monoclinic K9LiSn3O3F16 [P21] by ML-r²SCAN, quasi-harmonic to first order -> mean linear thermal expansion coefficient at room temperature from r2SCAN 29 ppm/K
orthorhombic Mn2InCu2AsO8 [Imm2] by ML-r2SCAN -> αV/3 at room temperature 8 ppm/K
Co4RhPt [C2] by ML-r²SCAN, quasi-harmonic to first order -> mean linear thermal expansion coefficient at room temperature from r2SCAN 11 ppm/K
rhombohedral Fe5Al2 [R-3m] by ML-r2SCAN -> αV/3 at room temperature 12 ppm/K